Estimated by a model fitted to DFT

With ML-HSE06 hybrid DFT, we obtain for interstitial Ti diffusion in polar orthorhombic HfO₂ (Pca2₁, No. 29) (neutral charge state) a migration barrier of 2.35 eV.

With ML-r2SCAN meta-GGA, we obtain for Ga-vacancy-assisted migration of Ga-site Zr in GaN (2- charge state) a migration barrier of 2.39 eV.